Machine-learning estimates, not calculations

cubic Sc3InN(100)/cubic SrPd2(100) junction by ML-r2SCAN+rVV10 => work per unit area to separate the interface into two free surfaces 2.6 J m-2
cubic SiC2N4(100)/rhombohedral CuGaO2(01-12) junction by ML-r2SCAN+rVV10 => work per unit area to separate the interface into two free surfaces 0.9 J m-2
Fm-3m Ir2P(110) on I4/mcm Ni2B(211) by ML-r2SCAN+rVV10 => work per unit area to separate the interface into two free surfaces 3.9 J m-2
hexagonal Ru(10-10)/orthorhombic BiInO3(110) junction by ML-r2SCAN+rVV10 (remark: this method failed a lab check: work of separation) => work per unit area to separate the interface into two free surfaces 1.7 J m-2
R-3m Sb(0001) on I4/mmm MoSi2(110) by ML-r2SCAN+rVV10 => work per unit area to separate the interface into two free surfaces 1.6 J m-2
cubic Ti2C(100)/cubic ScPtSb(100) junction by ML-r2SCAN+rVV10 (remark: this method failed a lab check: work of separation) => work per unit area to separate the interface into two free surfaces 2.6 J m-2
orthorhombic ZrPtGe(001)/monoclinic Sr2Ru3O10(100) junction by ML-r2SCAN+rVV10 => work per unit area to separate the interface into two free surfaces 2.3 J m-2
Cmcm NiB(010) on P3121 BaZnO2(10-10) by ML-r2SCAN+rVV10 (remark: this method failed a lab check: work of separation) => work per unit area to separate the interface into two free surfaces 1.3 J m-2
hexagonal BaAg5(10-10)/xenotime TbPO4(100) junction by ML-r2SCAN+rVV10 (remark: this method failed a lab check: work of separation) => work per unit area to separate the interface into two free surfaces 1 J m-2
Cmcm NiB(010) on Pbam PbZrO3(001) by ML-r2SCAN+rVV10 (remark: this method failed a lab check: work of separation) => work per unit area to separate the interface into two free surfaces 1.7 J m-2
tetragonal MnF2(100)/rhombohedral Fe2O3(01-12) junction by ML-r2SCAN+rVV10 => work per unit area to separate the interface into two free surfaces 1.1 J m-2
cubic ZrB12(110)/tetragonal ZnP2(001) junction by ML-r2SCAN+rVV10 (remark: this method failed a lab check: work of separation) => work per unit area to separate the interface into two free surfaces 1.8 J m-2
orthorhombic NiGe(011)/cubic TmAu(111) junction by ML-r2SCAN+rVV10 => work per unit area to separate the interface into two free surfaces 2.8 J m-2
cubic HfB12(100)/cubic LaZn(100) junction by ML-r2SCAN+rVV10 => work per unit area to separate the interface into two free surfaces 3.7 J m-2
Fm-3m HgF2(110) on I4/mmm K2HgO2(001) by ML-r2SCAN+rVV10 => work per unit area to separate the interface into two free surfaces 0.7 J m-2
Fm-3m TiC(100) on Pm-3m PrMg(100) by ML-r2SCAN+rVV10 => work per unit area to separate the interface into two free surfaces 2.1 J m-2
Pm-3m YPt3(110) on Pnma LaScO3(001) by ML-r2SCAN+rVV10 (remark: this method failed a lab check: work of separation) => work per unit area to separate the interface into two free surfaces 2.2 J m-2
Pm-3m YbIn(111) on Pm-3m Fe4N(100) by ML-r2SCAN+rVV10 => work per unit area to separate the interface into two free surfaces 2.8 J m-2
tetragonal Hf2Si(211)/trigonal MgI2(0001) junction by ML-r2SCAN+rVV10 (remark: this method failed a lab check: work of separation) => work per unit area to separate the interface into two free surfaces 0.3 J m-2
cubic YPd3(100)/cubic ZnSe(110) junction by ML-r2SCAN+rVV10 (remark: this method failed a lab check: work of separation) => work per unit area to separate the interface into two free surfaces 1.5 J m-2
L12 HfIr3(111)/hexagonal SrIn2P2(0001) junction by ML-r2SCAN+rVV10 (remark: this method failed a lab check: work of separation) => work per unit area to separate the interface into two free surfaces 2.7 J m-2
Sr(001) on CeO2(110) (fluorite structure) by ML-r2SCAN+rVV10 (remark: this method failed a lab check: a work of adhesion's change between two substrates) => reversible work per unit area to separate the interface into two free surfaces 2.1 J m-2
P42/mnm MoO2(101) on P6/mmm LaCu2(10-10) by ML-r2SCAN+rVV10 => work per unit area to separate the interface into two free surfaces 3 J m-2
tetragonal ZrO2(100)/HfO2(010) [Pbca] junction by ML-r2SCAN+rVV10 => work per unit area to separate the interface into two free surfaces 2.1 J m-2
hexagonal Tm(10-10)/fcc Pt(100) junction by ML-r2SCAN+rVV10 => work per unit area to separate the interface into two free surfaces 5.6 J m-2
trigonal TiSe2(0001)/monoclinic MgV2O6(10-1) junction by ML-r2SCAN+rVV10 (remark: this method failed a lab check: work of separation) => work per unit area to separate the interface into two free surfaces 0.3 J m-2
cubic ZnS(111)A/hexagonal Li3As(0001) junction by ML-r2SCAN+rVV10 => work per unit area to separate the interface into two free surfaces 1 J m-2
I-4 Zr3Te(100) on Pm-3m LuMg(100) by ML-r2SCAN+rVV10 => work per unit area to separate the interface into two free surfaces 2.5 J m-2
Pnma IrSi(011) on C2/m NbTe2(10-1) by ML-r2SCAN+rVV10 => work per unit area to separate the interface into two free surfaces 0.9 J m-2
Ir(111) on La2SiO5(−101) (X1 oxyorthosilicate structure) by ML-r2SCAN+rVV10 (remark: this method failed a lab check: a work of adhesion's change between two substrates) => reversible work per unit area to separate the interface into two free surfaces 1.3 J m-2
trigonal Ag2F(10-10)/cubic GaAs(100) junction by ML-r2SCAN+rVV10 (remark: this method failed a lab check: work of separation) => work per unit area to separate the interface into two free surfaces 1.8 J m-2
SiC(111)B [F-43m]/orthorhombic AlGaN2(010) [wurtzite (10-10)] junction by ML-r2SCAN+rVV10 => work per unit area to separate the interface into two free surfaces 3 J m-2